Estimates for ideal, clean interfaces

GaP(111)B [F-43m] on top of AlAs(111)A [F-43m] | estimated r²SCAN+rVV10 | work of interfacial separation: 2.71 J/m2
Pb(111) coating on zircon-type ScPO4(100) | estimated r²SCAN+rVV10 (remark: this method failed a lab check: a work of adhesion's change between two substrates) | work of separation (WoS): 0.36 J/m2
V3S(110) [I-42m] on top of NaTlO2(10-14) [R-3m] | estimated r²SCAN+rVV10 (remark: this method failed a lab check: work of separation) | work of interfacial separation: 3.07 J/m2
I41/amd YSi2(103) on Fm-3m Ir2P(100) | estimated r²SCAN+rVV10 | work of interfacial separation: 5.63 J/m2
Fm-3m Rh(111) on Pm-3m MgAg(100) | estimated r²SCAN+rVV10 | work of interfacial separation: 3.41 J/m2
Fd-3m LaMg2(111) on P63/m Ba4Ta2O9(0001) | estimated r²SCAN+rVV10 (remark: this method failed a lab check: work of separation) | work of interfacial separation: 0.99 J/m2
Fe2B(001) [I4/mcm] on top of PtTe(0001) [R-3m] | estimated r²SCAN+rVV10 | work of interfacial separation: 1.95 J/m2
NiB(010) [Cmcm] on top of NaBr(100) [Fm-3m] | estimated r²SCAN+rVV10 (remark: this method failed a lab check: work of separation) | work of interfacial separation: 0.43 J/m2
Pd13Te3(100) [Fd-3m] on top of Ba2ZrO4(001) [I4/mmm] | estimated r²SCAN+rVV10 (remark: this method failed a lab check: work of separation) | work of interfacial separation: 1.11 J/m2
Ti3SiC2(10-12) [P6_3/mmc] on top of PbS(100) [Fm-3m] | estimated r²SCAN+rVV10 (remark: this method failed a lab check: work of separation) | work of interfacial separation: 1.01 J/m2
Zn(0001) on Al-ended AlB2(0001) (aluminium diboride structure) | estimated r²SCAN+rVV10 (remark: this method has passed no lab check, and failed one on pairs that react) | work of separation (WoS): 1.29 J/m2
BaTe3(101) [P-42_1m] on top of CaCd2Sb2(0001) [P-3m1] | estimated r²SCAN+rVV10 | work of interfacial separation: 0.52 J/m2
Zr(0001) coating on Si3N4(0001) (β-silicon nitride type) | estimated r²SCAN+rVV10 (remark: this method failed its lab check) | work of separation (WoS): 3.61 J/m2
LaBr3(10-10) [P6_3/m] on top of Ga2Te5(100) [I4/m] | estimated r²SCAN+rVV10 | work of interfacial separation: 0.23 J/m2
NbAs(001) [I4_1md] on top of TaSe3(001) [P2_1/m] | estimated r²SCAN+rVV10 | work of interfacial separation: 3.23 J/m2
Nb(110) [Im-3m] on top of ErMg(110) [Pm-3m] | estimated r²SCAN+rVV10 | work of interfacial separation: 2.94 J/m2